Pd4Au3Ga2 (space group C2/m) by ML-r2SCAN meta-GGA → Drude plasma energy ħΩ_p 6.0 eV
Ca2PtIr3 (space group R-3m, No. 166) by ML-r2SCAN meta-GGA → Drude plasma energy ħΩ_p 3.8 eV
Ni2MnSe3 (space group P2_1/m, No. 11) by ML-r2SCAN+rVV10 → Drude plasma energy ħΩ_p 2.3 eV
La8Ag5IrPd2Rh5 (space group Fm-3m) by ML-r2SCAN meta-GGA → Drude plasma energy ħΩ_p 2.7 eV
Mg3BiTePd7Se12 (space group P2/m) by ML-r2SCAN+rVV10 → Drude plasma energy ħΩ_p 2.1 eV
HfMnZn4 (space group F-43m, No. 216) by ML-r2SCAN meta-GGA → Drude plasma energy ħΩ_p 3.0 eV
Y3Au2Fe4 (space group C2/m, No. 12) by ML-r2SCAN meta-GGA → Drude plasma energy ħΩ_p 2.6 eV
Sc2Ni3Ru (space group R-3m, No. 166) by ML-r2SCAN meta-GGA → Drude plasma energy ħΩ_p 3.7 eV
K2AgInSb2 (space group Ibam, No. 72) by ML-r2SCAN+rVV10 → Drude plasma energy ħΩ_p 0.6 eV
Ti2GeTe2Se4 (space group P4/nmm) by ML-r2SCAN+rVV10 → Drude plasma energy ħΩ_p 1.8 eV
CoSn3RhSeS7 (space group Pm, No. 6) by ML-r2SCAN+rVV10 → Drude plasma energy ħΩ_p 0.9 eV
Pd4PtAl (space group C2/m) by ML-r2SCAN meta-GGA → Drude plasma energy ħΩ_p 5.2 eV